crystal & symmetry & method & predicted band gap [eV] \\
\hline
Zr3Zn18Rh2 & P2/m & ML-r2SCAN & 0.00 \\